Estimated by a model fitted to DFT

Q: What does surrogate HSE06 give for Fe in an interstitial position paired with a substitutional Sn impurity at the Hf site in baddeleyite-type HfO2 (remark: shallow levels aren't counted)?
A: The (0/2-) defect level above the top of the valence band is 4.46 eV.

Q: What does estimated HSE06 give for Li on Ga's site next to a vacancy of Ga in beta-Ga2O3 (C2/m) (remark: shallow levels aren't counted)?
A: The (2+/1+) defect level above the top of the valence band is 0.76 eV.

Q: What does ML-estimated HSE06 give for Cl in an interstitial position paired with a substitutional Be impurity at the Al site in corundum (Al2O3) (remark: shallow levels aren't counted)?
A: The (3+/2+) defect level above the top of the valence band is 0.05 eV.

Q: What does estimated HSE06 give for a substitutional P impurity at the Si site paired with a substitutional Cl impurity at the Si site in 3C-SiC (remark: shallow levels aren't counted)?
A: The (4+/3+) defect level above the top of the valence band is 0.03 eV.